Compound & Functional & Remark & Electron injection barrier [eV] \\
\hline
1L MoSe$_2$ contacted by Pd(110) & ML-r2SCAN+rVV10 with HSE06 band edges & this method failed a lab check & 0.97 \\
monolayer ZrNCl on Sb(01-12) & ML-r2SCAN+rVV10 with HSE06 band edges & this method failed a lab check & 0.19 \\
1L ZrSe$_2$ contacted by Cd(0001) & ML-r2SCAN+rVV10 with HSE06 band edges & this method failed a lab check & 0.21 \\
1L ZrSe$_3$ contacted by Bi(0001) & ML-r2SCAN+rVV10 with HSE06 band edges & this method failed a lab check & 0.41 \\
1L ZrSe$_3$ contacted by IrO$_2$(110) & ML-r2SCAN+rVV10 with HSE06 band edges & this method failed a lab check & 0.40 \\
1L SnSe contacted by Pb(111) & ML-r2SCAN+rVV10 with HSE06 band edges & this method failed a lab check & 0.59 \\
1L WS$_2$ contacted by Sc(0001) & ML-r2SCAN+rVV10 with HSE06 band edges & this method failed a lab check & 0.62 \\
1L GeSe contacted by Pt(100) & ML-r2SCAN+rVV10 with HSE06 band edges & this method failed a lab check & 0.82 \\
monolayer GaS on Ta(111) & ML-r2SCAN+rVV10 with HSE06 band edges & this method failed a lab check & 1.70 \\
1L GaTe contacted by MoSi$_2$(110) & ML-r2SCAN+rVV10 with HSE06 band edges & this method failed a lab check & 0.49 \\
monolayer MoSSe (S side down) on Ta2Se & ML-r2SCAN+rVV10 with HSE06 band edges & this method failed a lab check & 0.12 \\
1L MoSi$_2$N$_4$ contacted by Cd(10$\bar{1}$0) & ML-r2SCAN+rVV10 with HSE06 band edges & this method failed a lab check & 0.32 \\
1L SnS contacted by HfN(100) & ML-r2SCAN+rVV10 with HSE06 band edges & this method failed a lab check & 0.52 \\
1L InSe contacted by Zn(0001) & ML-r2SCAN+rVV10 with HSE06 band edges & this method failed a lab check & 0.21 \\
monolayer GeS on TaSe2 & ML-r2SCAN+rVV10 with HSE06 band edges & this method failed a lab check & 2.13 \\
1L BiOBr contacted by RuO$_2$(110) & ML-r2SCAN+rVV10 with HSE06 band edges & this method failed a lab check & 0.31 \\
1L phosphorene contacted by Co(0001) & ML-r2SCAN+rVV10 with HSE06 band edges & this method failed a lab check & 0.57 \\
1L GeSe contacted by Co(10$\bar{1}$0) & ML-r2SCAN+rVV10 with HSE06 band edges & this method failed a lab check & 0.82 \\
monolayer HfS2 on RuAl(110) & ML-r2SCAN+rVV10 with HSE06 band edges & this method failed a lab check & 0.46 \\
monolayer arsenene on W(110) & ML-r2SCAN+rVV10 with HSE06 band edges & this method failed a lab check & 0.88 \\
monolayer PtS2 on Mg(0001) & ML-r2SCAN+rVV10 with HSE06 band edges & this method failed a lab check & 1.24 \\
1L ZrSe$_3$ contacted by Cu(110) & ML-r2SCAN+rVV10 with HSE06 band edges & this method failed a lab check & 0.27 \\
monolayer α-In2Se3 (octahedral In down) on Al(100) & ML-r2SCAN+rVV10 with HSE06 band edges & this method failed a lab check & -0.01 \\
1L ZrNCl contacted by Ir(111) & ML-r2SCAN+rVV10 with HSE06 band edges & this method failed a lab check & 0.53 \\
1L antimonene contacted by Nb(110) & ML-r2SCAN+rVV10 with HSE06 band edges & this method failed a lab check & 0.76 \\
1L WSi$_2$N$_4$ contacted by Sn(101) & ML-r2SCAN+rVV10 with HSE06 band edges & this method failed a lab check & 1.09 \\
monolayer antimonene on Co(10-10) & ML-r2SCAN+rVV10 with HSE06 band edges & this method failed a lab check & 0.90 \\
1L PtS$_2$ contacted by Ta(110) & ML-r2SCAN+rVV10 with HSE06 band edges & this method failed a lab check & 1.95 \\
1L GaSe contacted by PdTe$_2$ & ML-r2SCAN+rVV10 with HSE06 band edges & this method failed a lab check & 1.32 \\
monolayer α-In2Se3 (tetrahedral In down) on Cu(100) & ML-r2SCAN+rVV10 with HSE06 band edges & this method failed a lab check & 0.21 \\
1L HfSe$_2$ contacted by Sn(101) & ML-r2SCAN+rVV10 with HSE06 band edges & this method failed a lab check & 0.23 \\
1L PdS$_2$ contacted by V(110) & ML-r2SCAN+rVV10 with HSE06 band edges & this method failed a lab check & 1.26 \\